Compound  Space group  System  Theory  Remark  Result
amorphous SiO₂/HfO₂ with a mixed-oxide dipole layer (75% Zr, 25% Ga)  -  -  ML-DFT-r2SCAN  a learned potential made the glass; this method failed a lab check; the HfO2 is largely crystalline  ΔVth -0.048 V
O₉U₂Y₂  P2₁/c  -  ML-r²SCAN+U  -  bulk elastic modulus 138 GPa
BaₓCa₁₋ₓHfO₃ (x = 0.5)/Ba₀.₅Ca₀.₅Hf₀.₅Ti₀.₅O₃ heterostructure (substrate: Ba₀.₅Sr₀.₅HfO₃(001))  -  -  an ML model of a dielectric-dependent hybrid+SOC  this method failed a lab check  electron barrier from Ba₀.₅Ca₀.₅HfO₃ into Ba₀.₅Ca₀.₅Hf₀.₅Ti₀.₅O₃ -1.39 eV
MgGaN  Pmma  -  ML-DFT-r2SCAN  -  bulk elastic modulus 105 GPa
β-(AlₓGa₁₋ₓ)₂O₃ (x = 0.625)/β-(AlₓGa₁₋ₓ)₂O₃ (x = 0.375) heterostructure (substrate: β-Al₀.₅In₀.₂₅Ga₁.₂₅O₃(−201))  -  -  an ML model of a dielectric-dependent hybrid+SOC  this method failed a lab check  hole barrier from β-Al₁.₂₅Ga₀.₇₅O₃ into β-Al₀.₇₅Ga₁.₂₅O₃ -0.17 eV
B₆Cr₄Ga  Cmmm  neutral B vacancy defect (Vac_B), in the boron-rich limit  ML-DFT-r2SCAN  -  formation enthalpy 0.97 eV
Ca₃PdSr  Pm-3m  -  ML-DFT-r2SCAN  -  bulk elastic modulus 24.7 GPa
AgAlS₃Zn  C222₁  -  ML-DFT-r2SCAN  -  elastic shear modulus 25.5 GPa
Ti₆O (0001) (P-31c)/BaMg₂Bi₂ (0001) (P-3m1) junction  -  -  ML-r²SCAN+rVV10  this method failed a lab check  work of interfacial separation 1.93 J m-2
(110) F₇PtSc surface  P2₁/c  from the bulk band edges  ML-DFT-HSE06  -  ionization energy 10.99 eV
P4/nmm LaOF(100) on P42/mnm MgF2(101)  -  -  ML-r²SCAN+rVV10 with HSE06 band edges  -  hole barrier from LaOF into MgF₂ 3.37 eV
amorphous Si30Zn28Mg22In20 oxide  -  -  ML-r²SCAN+rVV10  a learned potential made the glass  mass density ρm 4.34 g/cc
Cu5Ge2Se7  C2  -  ML-DFT-r2SCAN  -  intraband plasma frequency 2.13 eV
C2/c Y2MoO6(100) on Pmn21 Cu3AsS4(010)  -  -  ML-r²SCAN+rVV10  this method failed a lab check  work of interfacial separation 0.71 J m-2
Cs2AuBi  P21/m  (001) surface  ML-DFT-r2SCAN  -  surface energy 0.16 J m-2
GeO₂ (10-10) (P3₁21)/PbO (100) (Pbcm)  -  -  ML-r²SCAN+rVV10 with HSE06 band edges  -  hole barrier from GeO₂ into PbO -2.81 eV
4H-SiC covered by a-Ta₀.₉Y₀.₁S₂.₄  -  -  ML-r²SCAN with hybrid band edges  a learned potential made the glass; this method failed a lab check  conduction band offset (Ta₀.₉Y₀.₁S₂.₄ relative to 4H-SiC) 0.34 eV
Ba₂Nb₇O₁₀  I4/mmm  -  ML-DFT-r2SCAN  -  predicted VBM–CBM gap 0.00 eV
(01-13) Cu₂GeNi₂Zn₃ surface  P3m1  -  ML-DFT-r2SCAN  -  surface energy 1.29 J m-2
Ga₄GeLiSb₃  P-42m  interchange of one Li atom and one Ge atom, charge: 0  ML-DFT-r2SCAN  -  energy required to interchange two atoms on nearby lattice sites 1.21 eV
CuMnZn₂  Pnma  -  ML-DFT-r2SCAN  -  intraband plasma frequency 4.34 eV
amorphous Nb66Bi12Se22  -  -  ML-r²SCAN+rVV10  a learned potential made the glass  mass density ρm 8.05 g/cc
Bi₂InPd₂Pt₂Sn₃  Pmma  -  ML-DFT-r2SCAN  -  intraband plasma frequency 4.56 eV
non-crystalline Si₀.₆₇Sb₀.₁₈Al₀.₁₂Se₀.₀₃  -  -  ML-r²SCAN+rVV10  a learned potential made the glass  formation energy per atom (E_form) 0.08 eV atom⁻¹
(100) Hf₃K₄O₁₀Pa surface  Imm2  -  ML-DFT-r2SCAN  -  ionization energy 1.87 eV
luberoite (Pt₅Se₄)  -  -  ML-DFT-HSE06  -  predicted VBM–CBM gap 0.00 eV
Cr₂GeS₄  Ibca  -  ML-DFT-HSE06  -  optical dielectric constant 10.0
(110) AlHfIrZn surface  F-43m  -  ML-DFT-r2SCAN  -  surface energy 1.75 J m-2
InₓGa₁₋ₓAs (x = 0.3125)/AlSb₁₋ₓPₓ (x = 0.125) heterostructure (substrate: GaAs(001))  -  -  ML-HSE06+SOC  this method failed a lab check  electron barrier from In₀.₃₁₂₅Ga₀.₆₈₇₅As into AlSb₀.₈₇₅P₀.₁₂₅ 0.28 eV
In₀.₃₇₅Ga₀.₆₂₅As₀.₄₃₇₅Sb₀.₅₆₂₅/In₀.₀₆₂₅Ga₀.₉₃₇₅As₀.₁₂₅Sb₀.₈₇₅ heterostructure (substrate: GaSb(110))  -  -  ML-HSE06+SOC  this method failed a lab check  electron barrier from In₀.₃₇₅Ga₀.₆₂₅As₀.₄₃₇₅Sb₀.₅₆₂₅ into In₀.₀₆₂₅Ga₀.₉₃₇₅As₀.₁₂₅Sb₀.₈₇₅ 0.30 eV
Ir₂MgSn₂  Amm2  -  ML-DFT-r2SCAN  -  bulk elastic modulus 142 GPa
ScSnI3  R-3  I vacancy  ML-r²SCAN+rVV10 with HSE06 band edges  further charges may be stable  ε(0/+1) − Ev 0.54 eV